Note: every value here is a machine-learned estimate of the named method's result; none was calculated or measured. Some random noise has been added.

The ML-predicted r2SCAN number for the interface segregation energy (referenced to the dopant inside the semiconductor, negative if the best interface site attracts it) of the Mn_i defect at the CrGe/Si(111) interface (remark: an idealized interface) is -2.1 eV.
Within the ML-predicted r2SCAN+rVV10 approximation, the work of separation for a layer of Li(110) on a substrate of anti-CdI2-type Ta2C(0001) with N at an areal density of 3.7 nm^-2 sandwiched between them (remark: this method has passed no lab check, and failed one on pairs that react) takes the value 2.7 J/m².
Method: ML-predicted r2SCAN+rVV10; property: relaxed work of separation (cost per unit area of detaching the film, with the impurity on the more favourable face); structure: an interface holding 7.7e14 H atoms per square centimetre between Ni(111) and Si3N4(0001) (α-silicon nitride structure) (remark: this method failed its lab check); value: 1.5 J/m2.
Method: ML-predicted r2SCAN; property: segregation energy (final minus initial energy as the dopant leaves the semiconductor interior for the best interface site); structure: an interstitial Ag atom at an interface site in the Y5Ge3/Si(111) stack (remark: an idealized interface); value: -2.11 eV.
Here the work of separation (relaxed, with the impurity staying on whichever surface gives the lower energy) for the Bi(0001)/molybdenum disilicide-type MoSi2(110) interface with Cl at a dose of 2.4e14 cm^-2 (remark: not checked against measurements) is given by ML-predicted r2SCAN as 0.27 J/m².
